1. Sr6HfZr3Ti2O18 in P21/c: ML-r2SCAN+U and HSE06 low-frequency dielectric constant 72
2. barium molybdenum oxide Ba₃MoO₆ in R3̄: ML-r2SCAN low-frequency dielectric constant 19.9